Estimates, from a fitted model

# ML-estimated band-gap energy [eV]; ML-estimated melting point [K]; ML-estimated total thermal conductivity [W/(m K)]; ML-estimated average atomic volume [Å^3]; ML-estimated Debye temperature [kelvins]
Na0.92K0.08Ru2O4, 0.13 1364 4.15 11.28 410
Sr4In2Te2S5, 2.33 1396 0.79 27.4 230
Dy3GaSe6, 2.01 1540 1.04 25.3 230
Ga0.1In0.9As, 0.48 1143 8.8 27.3 250
Mg3InAs3, 1.21 1270 2.06 24.0 270
Ge0.75Bi0.25C, 1.45 1446 34.3 14.24 430
CoCu2(PO4)2, 2.57 1253 3.08 10.82 440
R-3m AgCoS2, 1.00 1264 3.73 17.02 270
Cmce As0.6P0.4, 0.14 883 13.0 21.3 230
YK(MoO4)2, 3.81 1405 3.06 14.64 320
SmAsSe, 0.85 1869 1.86 23.1 280
SrHg3(SeCl2)2, 2.49 786 0.350 27.3 150
Bi4ClO4F3, 3.55 1063 0.98 15.60 220
Ca4Sn1.28Pt1.72O10, 2.42 1943 2.88 12.11 440
InAs0.41P0.59, 0.94 1229 16.9 26.3 270
Ga1.2P0.8Se0.3, 2.12 1554 17.9 21.1 380
RbPSnO5, 4.75 1550 2.70 14.40 420
ordered MnTe0.5S0.5, 2.15 1377 2.16 23.3 210
Cs3ErF6, 9.27 1152 0.97 23.4 180
Mg2Cr3Hg2Bi3Te13, 0.23 977 0.61 29.5 160
Tl2TeS2.55Se0.45, 1.46 691 0.453 27.9 140
Ba0.01Ne0.99, 18.30 30.4 3.99 19.27 95
NaCl0.95F0.05, 8.37 1026 4.78 22.0 320
Sr6Gd2W3S18, 1.87 1440 0.81 23.7 250
Zr0.97Hf0.03S0.29Se1.71, 1.12 1538 3.98 24.7 220
SrAgTlO3, 1.90 1333 1.62 15.79 250
WS1.98Se0.02, 2.06 1674 99 17.80 250
KP15 (potassium pentadecaphosphide), 1.60 733 4.20 22.4 300
RbAsGeSe5, 1.79 758 0.69 29.3 170
Zn0.01In0.99P0.99S0.01, 1.39 1280 27.9 25.3 300
AgS3Br, 2.18 500 0.63 24.1 160
BiFe0.1Sc0.9O3, 2.64 1594 2.04 13.45 360